* BCuO2 (space group I-42d), F_O: ML-r2SCAN with HSE06 band edges (remark: further charges may be stable) transition level ε(+1/0) measured from the VBM 2.5 eV
* LaHP2O7·3H2O (space group Aea2), V_O: ML-hybrid DFT (HSE06) (remark: further charges may be stable) transition level ε(+1/0) measured from the VBM 3.0 eV
* CdF6Sn (space group R-3), Bi_Sn: ML-r2SCAN with HSE06 band edges (remark: further charges may be stable) transition level ε(+1/0) measured from the VBM 3.0 eV
* AlCs2Ga2N5 (space group P21/c), N_i: ML-r2SCAN with HSE06 band edges (remark: further charges may be stable) transition level ε(+1/0) measured from the VBM 0.8 eV
* BaWTeO5F2 (space group P21/c), S on O's site: ML-hybrid DFT (HSE06) (remark: further charges may be stable) transition level ε(+1/0) measured from the VBM 1.7 eV
* calcium magnesium dicarbonate (space group R-3), Tc_Ca: ML-hybrid DFT (HSE06) (remark: further charges may be stable) transition level ε(+1/0) measured from the VBM 3.4 eV
* tungstia (space group P-421m), Cl_O: ML-hybrid DFT (HSE06) (remark: further charges may be stable) transition level ε(+1/0) measured from the VBM 2.5 eV
* YZn3N3 (space group P63/mmc), Al on Zn's site: ML-r2SCAN with HSE06 band edges (remark: further charges may be stable) transition level ε(+1/0) measured from the VBM 1.8 eV
* V2O5 (space group Pmmn), Mo on V's site: ML-hybrid DFT (HSE06) (remark: further charges may be stable) transition level ε(+1/0) measured from the VBM 2.6 eV
* CuInUSe3 (space group Cmcm), Se on U's site: ML-r2SCAN+rVV10 with HSE06 band edges (remark: further charges may be stable) transition level ε(+1/0) measured from the VBM 0.3 eV
* CaMoO4 (space group I41/a), La on Ca's site: ML-r2SCAN with HSE06 band edges (remark: further charges may be stable) transition level ε(+1/0) measured from the VBM 4.0 eV
* Hg3MgSe4 (space group P-43m), H_i: ML-DD-RSH-CAM (remark: further charges may be stable) transition level ε(+1/0) measured from the VBM 1.1 eV
* CaSn2S4 (space group Ama2), S on Sn's site: ML-hybrid DFT (HSE06) (remark: further charges may be stable) transition level ε(+1/0) measured from the VBM 0.5 eV
* ScAl7N8 (space group Cm), N on Al's site: ML-hybrid DFT (HSE06) (remark: further charges may be stable) transition level ε(+1/0) measured from the VBM 2.1 eV
* barium zirconium trisulfide (space group Pnma), Nd_Ba: ML-r2SCAN+rVV10 with HSE06 band edges (remark: further charges may be stable; 4f levels left out) transition level ε(+1/0) measured from the VBM 1.8 eV
* CdS (space group Fm-3m), Cr on Cd's site: ML-hybrid DFT (HSE06) (remark: further charges may be stable) transition level ε(+1/0) measured from the VBM 0.8 eV
* scandium orthovanadate (space group I41/amd), Cr_Sc: ML-r2SCAN with HSE06 band edges (remark: further charges may be stable) transition level ε(+1/0) measured from the VBM 1.3 eV
* AgHf2Pd2Sb (space group I-42d), V_Ag: ML-hybrid DFT (HSE06) (remark: further charges may be stable) transition level ε(+1/0) measured from the VBM 0.2 eV
* AsGaMg2N4 (space group Pmn21), Ga_N: ML-r2SCAN with HSE06 band edges (remark: further charges may be stable) transition level ε(+1/0) measured from the VBM 2.2 eV
* AsBi2Ca6P (space group P21/c), O_P: ML-hybrid DFT (HSE06) (remark: further charges may be stable) transition level ε(+1/0) measured from the VBM 1.4 eV
* Cd3O4Zn (space group Pmn21), In_Cd: ML-r2SCAN with HSE06 band edges (remark: further charges may be stable) transition level ε(+1/0) measured from the VBM 1.3 eV
* N3Sr2Ta (space group C2/c), W_Ta: ML-DD-RSH-CAM (remark: further charges may be stable) transition level ε(+1/0) measured from the VBM 3.1 eV
* As2HgO4Tl (space group Ama2), Pb_Tl: ML-hybrid DFT (HSE06) (remark: further charges may be stable) transition level ε(+1/0) measured from the VBM 2.5 eV
* MgS2Zn (space group P-4m2), Ga_Mg: ML-hybrid DFT (HSE06) (remark: further charges may be stable) transition level ε(+1/0) measured from the VBM 3.6 eV